Learned estimates of DFT results for real and hypothetical materials

At the ML-DFT (r2SCAN) level, Mo1 N2 Sn1 Ti6 in P4/mmm shows a ħω_p (max) of 2.97 eV. According to ML-DFT (r2SCAN), Sc1 Si6 Sr2 in P6/mmm has a ħω_p (max) of 5.80 eV. According to ML-DFT (r2SCAN), As1 Sb2 Zn8 in C2/m has a ħω_p (max) of 5.21 eV. At the ML-DFT (r2SCAN) level, Ba1 Fe1 Ga4 Sc2 in Amm2 shows a ħω_p (max) of 2.53 eV. According to ML-r2SCAN+rVV10, YBiCoS5 in P21 has a ħω_p (max) of 1.36 eV. According to ML-DFT (r2SCAN), Ag3 Al2 Ba1 in P6/mmm has a ħω_p (max) of 5.74 eV. According to ML-DFT (r2SCAN), Cu4 La1 Zr1 in Pmmm has a ħω_p (max) of 4.83 eV. At the ML-DFT (r2SCAN) level, La3 Si4 Y3 in Amm2 shows a ħω_p (max) of 1.98 eV. At the ML-DFT (r2SCAN) level, La3 Pd7 Sb4 in C2/m shows a ħω_p (max) of 3.12 eV. At the ML-DFT (r2SCAN) level, SiPdBi2 in P-3m1 shows a ħω_p (max) of 6.55 eV. At the ML-DFT (r2SCAN) level, Au1 Pd1 Zn6 in C2/m shows a ħω_p (max) of 7.88 eV. At the ML-DFT (r2SCAN) level, CaLaY2In in P63/mmc shows a ħω_p (max) of 2.43 eV. At the ML-DFT (r2SCAN) level, Cu2Si9Ni36Pd17 in P4/mmm shows a ħω_p (max) of 3.59 eV. At the ML-DFT (r2SCAN) level, BaSr12Mg6GaCu9 in P2/m shows a ħω_p (max) of 2.68 eV. At the ML-DFT (r2SCAN) level, Cu4 Ge1 Hg1 Mo1 Pd3 in Amm2 shows a ħω_p (max) of 4.21 eV. At the ML-DFT (r2SCAN) level, In3 Ni6 Pd27 Ru3 Sn4 in P4/mmm shows a ħω_p (max) of 3.11 eV.